Surrogate-model predictions

Q: What does surrogate r2SCAN+rVV10 give for the In(101)/TaSi₂(101̄1) interface (remark: this method has passed no lab check, and failed one on pairs that react)?
A: The interfacial work of separation is 1.7 J/m2.

Task: estimate the surrogate r2SCAN+rVV10 result for NbSb₂(201̄)/Rb₂HgO₂(110) (remark: this method failed a lab check: work of separation).
Answer: interfacial work of separation 0.61 J/m2